Estimated by a model fitted to DFT

| Formula | Functional | Remark | Work of separation (WoS) [J/m²] |
|---|---|---|---|
| tetragonal CrO₂ (101)/hexagonal Mg (0001) stack | estimated r²SCAN+rVV10 | - | 2.7 |
| tetragonal MnIr (112)/pyrochlore Ca₂Nb₂O₇ (110) stack | estimated r²SCAN+rVV10 | this method failed a lab check: work of separation | 1.37 |